Estimates for ideal, clean interfaces

Compound	Theory	Remark	Work of separation [J/m²]
HgF2 (100) (Fm-3m) deposited on RuAs2 (101) (Pnnm)	ML-r2SCAN+rVV10	-	2.1
Y2BiO2 (001) (I4/mmm) deposited on TbAs (100) (Fm-3m)	ML-r2SCAN+rVV10	-	1.54
Ag (100) (Fm-3m) deposited on Mo2N (100) (I41/amd)	ML-r2SCAN+rVV10	-	2.64
LiPb (10-11) (R-3m) deposited on NdB3O6 (10-1) (C2/c)	ML-r2SCAN+rVV10	this method failed a lab check: work of separation	0.9
Ag2MoO4 (110) (Fd-3m) deposited on NaAlF4 (010) (Cmcm)	ML-r2SCAN+rVV10	-	0.47
P21212 Pd7Se4(010) on Pm-3n Nb3Te(100)	ML-r2SCAN+rVV10	-	3.88
V8N (110) (P42/mnm) deposited on InP (100) (F-43m)	ML-r2SCAN+rVV10	this method failed a lab check: work of separation	3.81
Ti (0001) (P63/mmc) deposited on Re (0001) (P63/mmc)	ML-r2SCAN+rVV10	-	5.58
HfB2 (10-11) (P6/mmm) deposited on Y2BiO2 (101) (I4/mmm)	ML-r2SCAN+rVV10	-	1.62
Pb(001) on Ta2O5(100) (B-type pentoxide structure)	ML-r2SCAN+rVV10	this method failed a lab check: a work of adhesion's change between two substrates	0.43
WSi2 (001) (I4/mmm) deposited on Rb2HgO2 (001) (I4/mmm)	ML-r2SCAN+rVV10	this method failed a lab check: work of separation	0.36
BaNb4O6 (001) (P4/mmm) deposited on Cr2AlC (10-10) (P63/mmc)	ML-r2SCAN+rVV10	-	1.29
IrSi (010) (Pnma) deposited on SrSn (010) (Cmcm)	ML-r2SCAN+rVV10	-	1.62
W (110) (Im-3m) deposited on GdSb (100) (Fm-3m)	ML-r2SCAN+rVV10	-	2.95
Mo (110) (Im-3m) deposited on GaAs (111)A (F-43m)	ML-r2SCAN+rVV10	this method failed a lab check: work of separation	2.59
HoTe (100) (Fm-3m) deposited on MgCl2 (0001) (P-3m1)	ML-r2SCAN+rVV10	this method failed a lab check: work of separation	0.28
GeO2 (100) (P42/mnm) deposited on Bi2O2Te (101) (I4/mmm)	ML-r2SCAN+rVV10	-	0.47
PdHg (101) (P4/mmm) deposited on Mg2SiO4 (100) (Pnma)	ML-r2SCAN+rVV10	this method failed a lab check: work of separation	0.89
CoSn (10-10) (P6/mmm) deposited on Pt2Ge3 (001) (Pnma)	ML-r2SCAN+rVV10	-	2.36
Fm-3m NiSi2(111) on I4/mcm CsN3(100)	ML-r2SCAN+rVV10	this method failed a lab check: work of separation	0.55
TaRu (101) (P4/mmm) deposited on Na2PtO2 (010) (Immm)	ML-r2SCAN+rVV10	this method failed a lab check: work of separation	3.45
Ru2B3 (10-12) (P63/mmc) deposited on TiS2 (0001) (P-3m1)	ML-r2SCAN+rVV10	this method failed a lab check: work of separation	1.39
TaSi2 (0001) (P6422) deposited on PaN (111) (Fm-3m)	ML-r2SCAN+rVV10	-	3.89
La (0001) (P63/mmc) deposited on NbIr3 (111) (Pm-3m)	ML-r2SCAN+rVV10	-	3.68